Neural-network predictions for materials that may not exist

amorphous Ba82Y16La2 oxide
functional: ML-DFT (r2SCAN)
remark: a learned potential made the glass
DC dielectric constant: 17.7